Estimates for ideal, clean interfaces

| formula | method | remark | work of separation [J/m²] |
|---|---|---|---|
| film of cubic Laves phase PrPt2 (110) on tetragonal CuGaSe2 (110) | estimated r²SCAN+rVV10 | this method failed a lab check: work of separation | 1.82 |
| P63mc CdS(11-20) on R3m InSe(0001) | estimated r²SCAN+rVV10 | - | 0.23 |
| F-43m InSb(110) on I-42m Cu2CdSnTe4(001) | estimated r²SCAN+rVV10 | - | 0.37 |
| TiN (001) coating on ScPO4 (100) | estimated r²SCAN+rVV10 | this method failed a lab check: a work of adhesion's change between two substrates | 0.8 |
| Pm-3m PrCd(100) on Pm-3m Ti3AlN(100) | estimated r²SCAN+rVV10 | - | 2.25 |
| film of cubic ThN (100) on orthorhombic CaTi2O4 (001) | estimated r²SCAN+rVV10 | - | 1.59 |
| film of CaCu5-type YCo5 (0001) on cubic GaSb (111)B | estimated r²SCAN+rVV10 | this method failed a lab check: work of separation | 2.69 |
| film of hexagonal Ti5Si3 (0001) on cubic TmAu (111) | estimated r²SCAN+rVV10 | - | 2.8 |
| Cmce BaB2Se6(001) on P31c Si3N4(10-10) | estimated r²SCAN+rVV10 | - | 0.84 |
| film of monoclinic Nb2Se (001) on fcc Ag (111) | estimated r²SCAN+rVV10 | - | 1.26 |
| P63/mmc Re(10-10) on R-3m RbTbS2(10-14) | estimated r²SCAN+rVV10 | this method failed a lab check: work of separation | 1.73 |
| Fm-3m ZrB12(110) on P4/nmm ZrS(001) | estimated r²SCAN+rVV10 | - | 1.64 |
| film of tetragonal NbAs (001) on body-centered tetragonal In (101) | estimated r²SCAN+rVV10 | - | 3.01 |
| film of rhombohedral LaCuO3 (01-12) on B2 TbMg (100) | estimated r²SCAN+rVV10 | - | 7.31 |
| Pa-3 PdAs2(100) on F-43m ZnTe(100) | estimated r²SCAN+rVV10 | this method failed a lab check: work of separation | 0.72 |
| film of cubic ScSb (100) on bcc Ta (110) | estimated r²SCAN+rVV10 | - | 2.63 |